Compound  Space group  Method  Theoretical maximum power conversion efficiency of a 0.5 μm thick solar cell from direct absorption [%]
C$_{24}$H$_{26}$N$_{4}$O$_{4}$  P$\bar{1}$  ML-r2SCAN+rVV10 shifted to the HSE06 gap  0.9
Ta$_{6}$BaO$_{16}$  Amm2  ML-r2SCAN shifted to the HSE06 gap  0.0
GdCsF$_{6}$  P$\bar{1}$  ML-r2SCAN+U shifted to the HSE06 gap  0.2
Pb$_{7}$SrCl$_{16}$  Amm2  ML-r2SCAN shifted to the HSE06 gap+SOC  0.3
C$_{34}$H$_{22}$N$_{6}$O$_{14}$Zn$_{4}$  P$\bar{1}$  ML-r2SCAN+rVV10 shifted to the HSE06 gap  0.2
NaCrWO$_{8}$Te  C2  ML-r2SCAN shifted to the HSE06 gap  1.5
CaGeS$_{3}$  C2/m  ML-r2SCAN+rVV10 shifted to the HSE06 gap  2.6
AlY$_{3}$Se$_{6}$  Cmc2$_{1}$  ML-r2SCAN+rVV10 shifted to the HSE06 gap  6.0
Ti$_{3}$SnSr$_{4}$O$_{12}$  Cmmm  ML-r2SCAN shifted to the HSE06 gap  0.1
Mn$_{3}$K$_{4}$Cl$_{10}$  I4/mmm  ML-r2SCAN+U+rVV10 shifted to the HSE06 gap  0.1
Na$_{3}$As  Fm$\bar{3}$m  ML-r2SCAN+rVV10 shifted to the HSE06 gap  28.0
FrCsCa₂F₆  P2₁/m, monoclinic  ML-r2SCAN+U shifted to the HSE06 gap  0.0